## Tl5In9Au6S25 [R-3m], absolute temperature 300 K
ML-r²SCAN+rVV10 results
isotopically pure lattice thermal conductivity: 0.60 W m⁻¹ K⁻¹

## HoAsO4 [I41/amd], absolute temperature 300 K
ML-r2SCAN meta-GGA results
isotopically pure lattice thermal conductivity: 11.6 W m⁻¹ K⁻¹

## BaSrGdNbO6 [P-1], absolute temperature 300 K
ML-r2SCAN meta-GGA results
isotopically pure lattice thermal conductivity: 1.60 W m⁻¹ K⁻¹

## ZrAlMo3O8 [P-1]
ML-r2SCAN meta-GGA results
average lattice thermal conductivity κ_L at room temperature without isotope scattering (Boltzmann transport equation, r2SCAN): 14.9 W m⁻¹ K⁻¹

## Dy(OH)3 [P63/m], absolute temperature 300 K
ML-r2SCAN meta-GGA results
isotopically pure lattice thermal conductivity: 4.8 W m⁻¹ K⁻¹

## ZnFe(CO3)2 [P-1], absolute temperature 300 K
ML-r²SCAN+U results
isotopically pure lattice thermal conductivity: 5.9 W m⁻¹ K⁻¹

## CdGaAlTe4 [I-4]
ML-r²SCAN+rVV10 results
average lattice thermal conductivity κ_L at room temperature without isotope scattering (Boltzmann transport equation, r2SCAN): 3.8 W m⁻¹ K⁻¹

## HfZrIr2As2 [Pm], temperature: 300
ML-r2SCAN meta-GGA results
average lattice thermal conductivity κ_L at room temperature without isotope scattering (Boltzmann transport equation, r2SCAN): 10.2 W m⁻¹ K⁻¹

## Ag2HgGeTe4 [Pc], temperature: 300
ML-r2SCAN meta-GGA results
average lattice thermal conductivity κ_L at room temperature without isotope scattering (Boltzmann transport equation, r2SCAN): 0.41 W m⁻¹ K⁻¹

## NaTaN2 [Pmmn]
ML-r2SCAN meta-GGA results
average lattice thermal conductivity κ_L at room temperature without isotope scattering (Boltzmann transport equation, r2SCAN): 10.3 W m⁻¹ K⁻¹

## SrBi4S7 [Cm]
ML-r²SCAN+rVV10 results
average lattice thermal conductivity κ_L at room temperature without isotope scattering (Boltzmann transport equation, r2SCAN): 1.00 W m⁻¹ K⁻¹

## LaBiO3 [Pnma], at 300 K
ML-r2SCAN meta-GGA results
isotopically pure lattice thermal conductivity: 3.13 W m⁻¹ K⁻¹

## NiCoP4O12 [C2/c], absolute temperature 300 K
ML-r²SCAN+U results
isotopically pure lattice thermal conductivity: 1.87 W m⁻¹ K⁻¹

## Rb2GaBeGe4 [P21], temperature: 300
ML-r2SCAN meta-GGA results
average lattice thermal conductivity κ_L at room temperature without isotope scattering (Boltzmann transport equation, r2SCAN): 1.51 W m⁻¹ K⁻¹

## SrZnB2O5 [C2], absolute temperature 300 K
ML-r²SCAN+rVV10 results
isotopically pure lattice thermal conductivity: 3.3 W m⁻¹ K⁻¹

## Be12Sb4O21 [P31m]
ML-r2SCAN meta-GGA results
average lattice thermal conductivity κ_L at room temperature without isotope scattering (Boltzmann transport equation, r2SCAN): 15.7 W m⁻¹ K⁻¹

## Gd2Mo3O12 [C2/c], absolute temperature 300 K
ML-r2SCAN meta-GGA results
isotopically pure lattice thermal conductivity: 1.34 W m⁻¹ K⁻¹

## SrBeSiO4 [P4122], absolute temperature 300 K
ML-r2SCAN meta-GGA results
isotopically pure lattice thermal conductivity: 4.3 W m⁻¹ K⁻¹

## Sr2Sn2PtS8 [P21/c], absolute temperature 300 K
ML-r²SCAN+rVV10 results
isotopically pure lattice thermal conductivity: 1.40 W m⁻¹ K⁻¹

## Ba3AlO5 [Pnma]
ML-r2SCAN meta-GGA results
average lattice thermal conductivity κ_L at room temperature without isotope scattering (Boltzmann transport equation, r2SCAN): 1.19 W m⁻¹ K⁻¹

## Tm2O3 [Ia-3]
ML-r2SCAN meta-GGA results
average lattice thermal conductivity κ_L at room temperature without isotope scattering (Boltzmann transport equation, r2SCAN): 14.5 W m⁻¹ K⁻¹

## BeGa2SiN4 [Pc]
ML-r2SCAN meta-GGA results
average lattice thermal conductivity κ_L at room temperature without isotope scattering (Boltzmann transport equation, r2SCAN): 80 W m⁻¹ K⁻¹

## Mg2SiS4 [Pnma]
ML-r²SCAN+rVV10 results
average lattice thermal conductivity κ_L at room temperature without isotope scattering (Boltzmann transport equation, r2SCAN): 5.2 W m⁻¹ K⁻¹

## LaLuSe3 [Pm], absolute temperature 300 K
ML-r²SCAN+rVV10 results
isotopically pure lattice thermal conductivity: 2.04 W m⁻¹ K⁻¹

## RbKFe4S6 [Amm2], absolute temperature 300 K
ML-r²SCAN+rVV10 results
isotopically pure lattice thermal conductivity: 0.75 W m⁻¹ K⁻¹

## Sr2ZnUO6 [P21/c], at 300 K
ML-r²SCAN+U results
isotopically pure lattice thermal conductivity: 2.49 W m⁻¹ K⁻¹

## Sr3ThSe7 [Imm2], absolute temperature 300 K
ML-r²SCAN+rVV10 results
isotopically pure lattice thermal conductivity: 1.33 W m⁻¹ K⁻¹

## Y6PoO12 [R-3]
ML-r2SCAN meta-GGA results
average lattice thermal conductivity κ_L at room temperature without isotope scattering (Boltzmann transport equation, r2SCAN): 5.4 W m⁻¹ K⁻¹

## HfB2O5 [P3121], temperature: 300
ML-r2SCAN meta-GGA results
average lattice thermal conductivity κ_L at room temperature without isotope scattering (Boltzmann transport equation, r2SCAN): 4.0 W m⁻¹ K⁻¹

## Bi2Ge3Se9 [P63/m]
ML-r2SCAN meta-GGA results
average lattice thermal conductivity κ_L at room temperature without isotope scattering (Boltzmann transport equation, r2SCAN): 0.58 W m⁻¹ K⁻¹

## Bi2Cu2O5 [C2/m], temperature: 300
ML-r2SCAN meta-GGA results
average lattice thermal conductivity κ_L at room temperature without isotope scattering (Boltzmann transport equation, r2SCAN): 3.5 W m⁻¹ K⁻¹

## SnSeS [P21/c]
ML-r²SCAN+rVV10 results
average lattice thermal conductivity κ_L at room temperature without isotope scattering (Boltzmann transport equation, r2SCAN): 1.31 W m⁻¹ K⁻¹